# Neural-network predictions for materials that may not exist

Task: estimate the ML-r2SCAN with HSE06 band edges result for a NbIr contact on ZnO(0001̄) (remark: this method failed a lab check).
Answer: Schottky barrier to the conduction band 0.05 eV

Task: estimate the ML-r2SCAN with HSE06 band edges result for ScNi5 on Si(001), with segregated As (remark: this method failed a lab check).
Answer: Schottky barrier to the conduction band 0.34 eV